Q: What does ML-r2SCAN+rVV10 give for Cmcm YGe3(001) on I4/mmm Sr4P2O(001), fit 2 (remark: this method failed a lab check)?
A: The work of separation is 0.96 J/m^2.

Task: estimate the ML model of the study of a defect (r2SCAN+rVV10, against HSE06's band edges) result for an interstitial hydrogen atom in Sr8Sb4OF2 [I4/mmm] (remark: further charges may be stable).
Answer: defect formation energy (DFE) with EF at the center of the band gap, under defect-favoring growth conditions 0.94 eV